Surrogate-model predictions for possibly hypothetical materials (not calculations)

When intermetallic PrRhSn (space group P6̄2m, hexagonal) is calculated with ML-DFT (r2SCAN), the intraband plasma frequency is 2.95 eV.

We ran ML-hybrid DFT (HSE06) on the V_O× defect in LuNaSi₂O₆ (space group C2/c, monoclinic) (O-rich regime) and found that its E_f is 5.86 eV.

We ran ML-DFT (r2SCAN) on a (011) slab of Li₂ZnSiS₄ (space group Pna2₁, orthorhombic) and found that its ionization potential is 6.16 eV.

We ran ML-DFT (r2SCAN) on CdY₂Ga₄TiO₁₂ (space group P1̄, triclinic) and found that its optical dielectric constant is 4.14.

We ran ML-r²SCAN on a learned potential's paths on Fe migration by the vacancy mechanism in FeTaO4 (space group C2/m) (charge: 3, path: the easiest) and found that its activation energy for migration is 1.59 eV.

When a dilute Ga solute in Zr (space group P6/mmm) is calculated with ML-DFT (r2SCAN), the E_sol relative to the pure solute element is -0.85 eV.

When Rb₂Np₃O₈(TeO₃)₂ (space group P1̄, triclinic) is calculated with ML-r²SCAN+U and HSE06, the static dielectric constant is 10.5.

We ran ML-DFT (r2SCAN) on InSbTe (space group P2₁/m, monoclinic) and found that its effective hole mass is 0.41 m₀.